Estimates, from a fitted model

# ML-estimated work function [eV]; ML-estimated bulk modulus [GPa]; ML-estimated atomic volume [Å³]
Zn₃SiPdO₆: 5.35 127 11.66
La₀.₆₆Sr₀.₃₄B₆: 2.56 170 10.25
CF₆OSnI₃: 5.62 12.5 22.4
TiAl₄C₄ (P3̄m1): 3.77 179 11.15
LaGa: 2.72 54 27.9
La₀.₉Sr₀.₁NiO₃: 4.83 168 11.39
Ge₀.₆W₀.₄Se₂: 5.05 32.7 23.9
MnCoO2 (R-3m): 4.71 160 10.53
NaAl₂FeP₃: 3.64 47.0 19.21
Eu₅Sr₂As₅Cl: 2.91 44.6 29.7
Si₀.₁Co₀.₉: 4.55 187 11.10
DyS₂: 4.71 90 19.79
Pt₀.₉Ag₀.₁: 5.44 262 15.10
Mg₃SnS: 4.10 51 22.7
RbSnCl₃ (Pm3̄m): 4.91 21.9 33.0
Sn₀.₉₉In₀.₀₁: 4.32 51 28.1
ZrTe2PtO10: 6.55 131 12.27
BaAgSeF (P4/nmm): 4.59 53 22.2
SnH₅CN₂Cl₃: 5.00 11.2 15.35
RbZnC₃S₃N₃: 4.93 12.0 21.1
ZnSnSO₅: 5.47 41.6 13.73
Cs₂PtC₄I₂O₄: 4.10 13.7 26.0
SnH₅CI₃Si₂: 4.54 12.2 22.4
Ru₃C: 4.85 309 11.66